Machine-learning estimates, not calculations

Calculations on I4/mmm VNi$_3$(001)/P$\bar{3}$m1 Sm$_2$O$_2$Se(01$\bar{1}$1) with ML-r2SCAN+rVV10 (remark: this method failed a lab check: work of separation) yield a separation work of 2.2 J/m^2. Calculations on Pnma CsPbBr$_3$(010)/Pa$\bar{3}$ PtP$_2$(100) with ML-r2SCAN+rVV10 yield a separation work of 0.6 J/m^2. Calculations on an Ag(111) coating on SrSnO$_3$(001) with ML-r2SCAN+rVV10 (remark: this method failed a lab check: a work of adhesion's change between two substrates) yield an ideal work of separation (W$_{sep}$) of 1.05 J/m^2. With ML-r2SCAN+rVV10, we obtain for Fm$\bar{3}$m Ag(111)/I4/mcm Fe$_2$B(101) a separation work of 2.36 J/m^2. With ML-r2SCAN+rVV10, we obtain for Pnma Ni$_2$Ge(100)/Fm$\bar{3}$m Pt(111) a separation work of 3.61 J/m^2. With ML-r2SCAN+rVV10, we obtain for Cmcm ZrSi(111) on P63/mmc Ti2AlC(0001) a separation work of 3.75 J/m^2. With ML-r2SCAN+rVV10, we obtain for Pm$\bar{3}$n Nb$_3$Pt(110)/F$\bar{4}$3m TiNiSn(110) (remark: this method failed a lab check: work of separation) a separation work of 3.84 J/m^2. With ML-r2SCAN+rVV10, we obtain for I4/mmm Ba$_2$HfS$_4$(001)/I4$_1$/amd TbVO$_4$(110) a separation work of 0.61 J/m^2. With ML-r2SCAN+rVV10, we obtain for R-3m RbTmS2(10-14) on R3m BaTiO3(11-20) a separation work of 0.85 J/m^2. With ML-r2SCAN+rVV10, we obtain for Fm-3m NaCl(100) on F-43m ZnS(100) a separation work of 0.5 J/m^2. With ML-r2SCAN+rVV10, we obtain for P6$_3$/mmc V$_2$GaC(0001)/F$\bar{4}$3m GaSb(110) (remark: this method failed a lab check: work of separation) a separation work of 2.81 J/m^2. Calculations on I4/mcm W$_5$Si$_3$(100)/Immm Nb$_3$B$_4$(001) with ML-r2SCAN+rVV10 yield a separation work of 3.04 J/m^2. With ML-r2SCAN+rVV10, we obtain for a Sb(0001) coating on baddeleyite-type HfO$_2$(001) (remark: this method failed a lab check: a work of adhesion's change between two substrates) an ideal work of separation (W$_{sep}$) of 0.45 J/m^2. With ML-r2SCAN+rVV10, we obtain for Pm-3m NdCd(100) on Fm-3m LiH(100) (remark: this method failed a lab check: work of separation) a separation work of 0.91 J/m^2. With ML-r2SCAN+rVV10, we obtain for P6$_3$/mmc MnBi(10$\bar{1}$0)/P$\bar{3}$m1 Ba$_3$MgNb$_2$O$_9$(11$\bar{2}$0) (remark: this method failed a lab check: work of separation) a separation work of 0.75 J/m^2. With ML-r2SCAN+rVV10, we obtain for I4/mcm CuAl2(101) on I4/mmm Y2BiO2(103) a separation work of 1.39 J/m^2. With ML-r2SCAN+rVV10, we obtain for Ti(0001) on Sb2O3(100) (valentinite structure) (remark: this method failed a lab check: a work of adhesion's change between two substrates) an ideal work of separation (W$_{sep}$) of 3.8 J/m^2. Calculations on P6$_3$/mmc Sr(10$\bar{1}$1)/Pm$\bar{3}$m ScAl$_3$(100) with ML-r2SCAN+rVV10 yield a separation work of 1.66 J/m^2. Calculations on P-3m1 Sb2Te(0001) on R-3m HgIn(01-12) with ML-r2SCAN+rVV10 yield a separation work of 0.52 J/m^2. With ML-r2SCAN+rVV10, we obtain for P$\bar{6}$m2 WN(10$\bar{1}$0)/R$\bar{3}$m KDyS$_2$(10$\bar{1}$4) (remark: this method failed a lab check: work of separation) a separation work of 0.65 J/m^2. With ML-r2SCAN+rVV10, we obtain for Li(110) on Ni2B(101) (CuAl2 structure) (remark: this method has passed no lab check, and failed one on pairs that react) an ideal work of separation (W$_{sep}$) of 2.72 J/m^2. Calculations on R32 Ni$_3$Se$_2$(10$\bar{1}$1)/P$\bar{3}$m1 Ba$_5$Ta$_4$O$_{15}$(0001) with ML-r2SCAN+rVV10 (remark: this method failed a lab check: work of separation) yield a separation work of 0.37 J/m^2. With ML-r2SCAN+rVV10, we obtain for Fm$\bar{3}$m LaSb(100)/Fm$\bar{3}$m LiCl(100) (remark: this method failed a lab check: work of separation) a separation work of 0.29 J/m^2. With ML-r2SCAN+rVV10, we obtain for C2/m Pt$_3$Si(11$\bar{1}$)/Pm$\bar{3}$m NbRh$_3$(110) a separation work of 4.41 J/m^2.